Estimated by a model fitted to DFT

an AlGaAs2(001) [zincblende (100)]/AgAuF4(100) junction was studied in ML-estimated r2SCAN+rVV10, where its work of separation equals 1.19 J/m^2. Within ML-estimated r2SCAN+rVV10, a TaN(10-11) (P-6m2)/Si(111) junction (remark: this method failed a lab check: work of separation) is found to have a work of separation of 3.31 J/m^2. Within ML-estimated r2SCAN+rVV10, a Fe(111)/Al(100) junction is found to have a work of separation of 3.98 J/m^2. Within ML-estimated r2SCAN+rVV10, a CsBr(100)/RbIO3(11-20) junction is found to have a work of separation of 0.28 J/m^2. Within ML-estimated r2SCAN+rVV10, a ZrN(100)/TeO2(101) junction (remark: this method failed a lab check: work of separation) is found to have a work of separation of 2.42 J/m^2. Within ML-estimated r2SCAN+rVV10, Fd-3m Ti2C(100) on I4/m Ba2CaWO6(001) (remark: this method failed a lab check: work of separation) is found to have a work of separation of 3.01 J/m^2. Im-3m W(100) on P63/mmc Tc(0001) was studied in ML-estimated r2SCAN+rVV10, where its work of separation equals 5.65 J/m^2. a RuO2(110)/FeRh(100) junction was studied in ML-estimated r2SCAN+rVV10, where its work of separation equals 4.23 J/m^2. a RuB2(001)/GaBO3(10-14) junction was studied in ML-estimated r2SCAN+rVV10 (remark: this method failed a lab check: work of separation), where its work of separation equals 1.38 J/m^2. Within ML-estimated r2SCAN+rVV10, Imma BaAg2(011) on R-3m PtCoO2(11-20) is found to have a work of separation of 2.04 J/m^2. Pm-3m YMg(111) on Cmcm KCuO2(110) was studied in ML-estimated r2SCAN+rVV10 (remark: this method failed a lab check: work of separation), where its work of separation equals 3.92 J/m^2. Within ML-estimated r2SCAN+rVV10, a film of CuZn(110) on TaN-terminated TaN(0001) (ε-TaN structure) (remark: this method has passed no lab check, and failed one on pairs that react) is found to have a work of separation of 2.05 J/m^2. Within ML-estimated r2SCAN+rVV10, a Ta2N(10-10)/MgTiO3(01-12) junction (remark: this method failed a lab check: work of separation) is found to have a work of separation of 2.98 J/m^2. a NbB2(10-11)/Ho(10-10) junction was studied in ML-estimated r2SCAN+rVV10, where its work of separation equals 3.33 J/m^2. Within ML-estimated r2SCAN+rVV10, a TiH2(101)/NdCd(100) junction is found to have a work of separation of 1.95 J/m^2. Within ML-estimated r2SCAN+rVV10, Ca(111) on ZrC(110) (rock salt structure) (remark: this method has passed no lab check, and failed one on pairs that react) is found to have a work of separation of 2.68 J/m^2. Within ML-estimated r2SCAN+rVV10, a LaMg(110)/Gd2BiO2(001) junction is found to have a work of separation of 2.39 J/m^2. a LiPb(10-11)/GaF3(10-14) junction was studied in ML-estimated r2SCAN+rVV10 (remark: this method failed a lab check: work of separation), where its work of separation equals 1.93 J/m^2. a film of Pt(111) on BeO(11−20) (wurtzite structure) was studied in ML-estimated r2SCAN+rVV10 (remark: this method failed a lab check: a work of adhesion's change between two substrates), where its work of separation equals 0.86 J/m^2. Fm-3m ScSe(100) on P42/mnm MoO2(100) was studied in ML-estimated r2SCAN+rVV10, where its work of separation equals 1.98 J/m^2. Within ML-estimated r2SCAN+rVV10, P-31c Ti3O(0001) on Pnma PdGe(101) is found to have a work of separation of 3.86 J/m^2. P4/nmm BiOI(001) on I4/mcm Ba3TiS5(001) was studied in ML-estimated r2SCAN+rVV10, where its work of separation equals 0.35 J/m^2. Within ML-estimated r2SCAN+rVV10, Im-3m K(110) on Pnma Ru2Si(010) is found to have a work of separation of 1.23 J/m^2. Pm-3n W(111) on P21/m Ir4Si5(001) was studied in ML-estimated r2SCAN+rVV10, where its work of separation equals 5.75 J/m^2.